Estimates, from a fitted model

For each compound: ML-estimated static dielectric constant; ML-estimated enthalpy of formation [eV/atom]; ML-estimated volume per atom V₀ [Å³]
Ni3O4: 9.2 -1.12 9.6
CeK7Se2Br18: 7.2 -1.38 34
TaMg2NdO6: 19.2 -3.33 11.8
ZnBr: 7.5 -0.95 27
Cd0.85Zn0.15As2: 16.6 -0.10 25
I4/mmm SrLa2O4: 26.5 -3.51 16.8
Mn0.94Dy0.06H8P2O10: 6.1 -1.69 9.5
Sr2Hf(GeO4)2: 13.9 -2.91 14.7
K3ZnNO5: 6.9 -1.37 16.3
Ba3ScNb3O12: 41.5 -3.28 14.0
Li2TiCdO4: 15.3 -2.46 10.7
InHoO3: 12.3 -2.93 13.9
GaOBr: 6.8 -1.71 21
ZrCa3SrSi4O10: 10.8 -3.11 14.7
MgNaP3O9: 6.3 -2.63 11.9
FeDyS3: 20.2 -1.45 19.1
Na0.5Ag1.5MoO4: 9.0 -1.45 13.9
SrTi2GeO6: 211 -2.97 12.2
Hg2NiCa3As2O10: 11.1 -1.97 13.7
Mn8Ta7LaSr3O30: 29.3 -2.89 12.5
Rb2HgBr3Cl: 7.9 -1.49 36